orthorhombic Na3Pu4Te2Cl5 [Pmmm, no. 47]
functional: ML-r2SCAN+rVV10
unscreened plasma energy of free electrons: 0.98 eV